ML-r2SCAN predicts that amorphous SiO2/HfO2 with an oxide layer of 75% Ca and 25% Po (remark: a learned potential made the glass; this method failed a lab check; the HfO2 is largely crystalline) has a threshold voltage shift ΔV_th of -0.982 V.

ML-r2SCAN predicts that amorphous SiO2/HfO2 with an oxide layer of 50% Ge and 50% V (remark: a learned potential made the glass; this method failed a lab check; the HfO2 is largely crystalline) has a threshold voltage shift ΔV_th of -0.179 V.